Properties predicted by machine learning for real and hypothetical materials (not first-principles results)

ML-r2SCAN+rVV10 gives Si$_{26}$Zr$_{7.2}$Y$_{4.5}$O$_{40.5}$N$_{21.8}$ glass (remark: a learned potential made the glass) a mass density of 3.58 g/cc.